Learned estimates of DFT results for real and hypothetical materials.

ML-r²SCAN+D4 run on orthorhombic selenium(100) (space group Pnnm, no. 58) finished: surface energy = 0.14 J/m2
an ML model of a dielectric-dependent hybrid with spin–orbit coupling run on interface of LaScO₃ with Y₀.₅Bi₀.₅Al₀.₂₅Lu₀.₇₅O₃ (substrate: BaHf₀.₂₅Ti₀.₇₅O₃(001)) (remark: this method failed a lab check) finished: electron barrier from the first layer into the second = -1.00 eV
ML-r2SCAN meta-GGA run on Al (space group P63/mmc), dilute La solute finished: heat of solution from its element = 0.24 eV
ML-r²SCAN+rVV10 run on orthorhombic Tb₅SbSe₅ (space group Pmma, no. 51), neutral Se vacancy, Se-rich finished: formation energy = 4.63 eV
ML-r²SCAN and PBEsol+U run on orthorhombic Sr₆Co(CN₂)₂N₃ (space group P2₁2₁2, no. 18) finished: electronic permittivity = 5.49
ML-r2SCAN meta-GGA run on hexagonal Cs₂NaAs₃O₉ (space group P6₃/m, no. 176) finished: electronic permittivity by r2SCAN = 2.60
ML-r²SCAN+rVV10 run on Y2Te3 (space group C2/m) (remark: without LO-TO splitting) finished: highest zone-center phonon = 188 cm-1
ML-r2SCAN meta-GGA run on amorphous P₅₇Si₄₃ (remark: a learned potential made the glass; the modulus is about 15% above a fully relaxed glass's) finished: Young's modulus = 65 GPa
ML-HSE06 hybrid DFT run on orthorhombic Zr₂SnO₅ (space group Pmmn, no. 59), Sn self-interstitial (remark: further charges may be stable) finished: transition level above valence band (+1/0) = 2.04 eV
ML-r²SCAN+rVV10 run on monoclinic KGaGe₂O₆ (space group C2/c, no. 15) finished: predicted band gap = 3.57 eV
ML-r²SCAN with HSE06 band edges run on rhombohedral MgZrN₂ (space group R-3m, no. 166), Ge replacing N, defect formation energy minimized over growth conditions (remark: further charges may be stable) finished: formation energy with Fermi level in mid gap = 4.90 eV
ML-r²SCAN and r²SCAN+rVV10 run on HgMg2Se2S (space group Cmc21) finished: electronic permittivity = 5.26
ML-r²SCAN with HSE06's shift run on amorphous Hf₀.₈₄Li₀.₁₆O₀.₁₂N₁.₀₉ (remark: a learned potential made the glass; this method failed a lab check) finished: predicted Tauc gap = 2.82 eV
ML-r²SCAN+rVV10 with HSE06 band edges run on rhombohedral BaTiO₃(11-20) on tetragonal HgCdTe₂(100) [zincblende (110)], fit 3 finished: valence offset (film less substrate) = -2.57 eV
ML-r²SCAN+rVV10 run on C22H25BrO5S (space group P1) finished: electron effective mass = 10.0 m_e
ML-HSE06 hybrid DFT run on SrTc2H6 (space group Pnma) finished: predicted band gap = 0.64 eV